Learned estimates of DFT results for real and hypothetical materials

With ML-DFT-r2SCAN, we obtain for MgBeS2(110) [Pm, monoclinic] a surface energy σ of 0.51 J/m2.
Calculations on Bi5V3O15 [Pnc2] with ML-DFT-HSE06 yield an optical permittivity ε_opt of 4.92.
With ML-DFT-PBEsol, we obtain for Th2Co4Ni7Ru3 [P-62m, hexagonal] a bulk resistivity at room temperature of 62 uOhm cm.
With ML-DFT-r2SCAN, we obtain for PaAl11FeCo3Cu2 [R3m, rhombohedral] a plasma energy of 2.22 eV.
Calculations on La3TiS2BrO4 [P-1] with ML-DFT-r2SCAN yield an optical permittivity ε_opt of 5.21.
Calculations on amorphous Y71Hf29 oxynitride with 24% N with ML-r2SCAN with HSE06's shift (remark: a learned potential made the glass; this method failed a lab check) yield an estimated optical band gap (Tauc) of 3.65 eV.
Calculations on Ce2Mn3CoGe12 [Pmm2, orthorhombic] with ML-DFT-r2SCAN yield a bulk modulus B of 78 GPa.
Calculations on a ZrRu/CdZnTe2(110) stack with ML-DFT-r2SCAN yield an interfacial energy of 0.75 J/m2.
Calculations on the dilute limit of Mn doping in Pt with ML-DFT-r2SCAN yield a heat of solution ΔH_sol from the pure element of -2.15 eV.
Calculations on Li3LaN2 [P6_3mc, hexagonal] with ML-r2SCANh yield an estimated VBM–CBM gap of 2.67 eV.
With ML-DFT-r2SCAN, we obtain for Y22Ta3Nb3O48 [P-43m, cubic] (remark: without LO-TO splitting) a maximum zone-center phonon frequency (no LO-TO splitting) of 804 cm-1.
With ML-r2SCAN+U, we obtain for Zn3Fe3Co3Ge6O22 [P1, triclinic] a conduction-band effective mass of 0.41 m_0.
With ML-DFT-r2SCAN, we obtain for a Zr3Sn/zirconia gate stack (remark: a learned potential made the glass) an unrelaxed work of separation of 3.20 J/m2.
With ML-r2SCAN+rVV10 with HSE06 band edges, we obtain for the hexagonal SrAs(10-10)/rhombohedral Ba2BiSbO6(01-12) interface an Ev(film) - Ev(substrate) of 1.47 eV.
With ML-DFT-r2SCAN, we obtain for the V(Sc)^× defect in Sc5Ag2Sb4 [Pbam, orthorhombic] (Sc-rich) an E_f of 1.56 eV.
With ML-DFT-r2SCAN, we obtain for Ba3Ra2Si5 [Cmmm, orthorhombic] a shear modulus G of 20.7 GPa.
With ML-r2SCAN+rVV10, we obtain for P4132 Mo3Al2C(110) on R-3m KErTe2(10-14) (remark: this method failed a lab check) a work of separation (WoS) of 1.28 J/m2.
Calculations on tin(100)/ilmenite-structured zinc metatitanate (10−14) with ML-r2SCAN+rVV10 with HSE06 band edges yield a barrier height ΦBn of 1.05 eV.
Calculations on Th2AsON [P3m1, trigonal] with ML-r2SCAN+rVV10 yield a bulk modulus B of 138 GPa.
With ML-r2SCAN and r2SCAN+rVV10, we obtain for InGaAsP [R3m] an ε(0) of 14.2.
With ML-DFT-r2SCAN, we obtain for a Mg3Zr/hafnium silicate gate stack (remark: a learned potential made the glass) an unrelaxed work of separation of 1.38 J/m2.
Calculations on CoOF3 [P-1] with ML-r2SCAN+U (remark: without LO-TO splitting) yield a maximum zone-center phonon frequency (no LO-TO splitting) of 1598 cm-1.
With ML-DFT-r2SCAN, we obtain for LaIn2Co2Ni19Rh [P2_1/m, monoclinic] a ΔHf of -0.07 eV per atom.
Calculations on Ba6Ag5Bi [Immm] with ML-DFT-r2SCAN yield a plasma energy of 2.59 eV.